Machine-learning estimates, not calculations

hexagonal WC (101̄0) on hexagonal YCu₅ (101̄0)
functional: surrogate r2SCAN+rVV10
work of separation: 3.8 J/m²

monoclinic MgV₂O₆ (101̄) on hexagonal CaAgAs (101̄0)
functional: surrogate r2SCAN+rVV10
work of separation: 1.1 J/m²